Surrogate-model predictions

Task: estimate the estimated HSE06 result for a complex of nitrogen in place of one oxygen atom and an extra, interstitial iron atom in monoclinic HfO2 [P21/c] (remark: shallow levels aren't counted).
Answer: thermodynamic 0/-1 level above the valence band 3.98 eV

Task: estimate the ML-estimated HSE06 result for Ba on Zn's site next to S on O's site in wurtzite ZnO [P63mc].
Answer: binding energy when E_F lies at the valence band's top 1.36 eV